However they are worded, all statements below give machine-learned estimates of the named method's results, not calculations or measurements. Some random noise has been added.

If you need the association energy for neutral defects (energy released on pairing) for a defect pair of a substitutional Zr impurity and interstitial Zn in diamond-cubic Ge (Fd-3m, no. 227), ML-HSE gives 3.0 eV.
Our ML-HSE estimate of the binding energy E<sub>b</sub> (positive if bound) for neutral pair from neutral constituents for the (Na<sub>i</sub>–O<sub>Si</sub>) defect complex in zinc-blende Si<sub>0.5</sub>Ge<sub>0.5</sub> (alloy in an ordered configuration) is 1.3 eV.
We consider Al on Si's site next to interstitial W in zinc-blende SiGe (F-43m, an ordered alloy), for which the ML-HSE binding energy of the complex (positive if bound) for neutral defects is 1.4 eV.
Note on the Pd_{Ge}–Auᵢ center in zinc blende GeSi (atomically ordered alloy): binding energy (positive if they attract) (between neutral defects) with ML-HSE is 1.6 eV.
The ML-HSE functional places the attachment energy (one extra neutral interstitial joining a neutral cluster, positive if bound) for silicon containing interstitial niobium attached to the vacancy-centred S2V cluster at about 2.30 eV.
Q: What is the ML-HSE pair binding energy (> 0 is attractive) for neutral pair from neutral constituents for Mg on Si's site next to Y on Ge's site in zinc-blende SiGe (F-43m, an ordered alloy)? A: 2.4 eV.
With the ML-HSE functional, the E_b (positive means attraction) for neutral defects for the Zr_{i}–Ag_{i} complex in germanium (Ge) works out to 0.86 eV.
Here the binding energy (positive if they attract) (between neutral defects) for Ba$_{Ge}$–P$_{Ge}$ in α-Ge is given by ML-HSE as 2.0 eV.
The ML-HSE pair binding energy (positive if bound) for neutral pair from neutral constituents for a complex of a vanadium interstitial and substitutional Ag on the Ge site in zinc-blende SiGe (F-43m, long-range-ordered alloy) is 2.0 eV.
The predicted interstitial trapping energy (energy before capture minus energy after, neutral charge states throughout) for a single P3V defect in diamond cubic Si with one silver atom in an interstitial position attached, using ML-HSE, is 4.48 eV.
The ML-HSE trap binding energy (last interstitial only, all species neutral, positive if trapped) for interstitial copper added to the Ge2V cluster in Si is 3.67 eV.
The predicted binding energy Eb (neutral pair from neutral constituents, energy released on pairing) for Y on the Ge site adjacent to an Ag interstitial in zinc-blende Si0.5Ge0.5 (ordered alloy), using ML-HSE, is 2.9 eV.
